Estimated by a model fitted to DFT

According to estimated r2SCAN+rVV10, P4/nmm ZrS(001) on top of Pnma Co₂Si(001) has a work of separation (WoS) of 2.39 J/m2.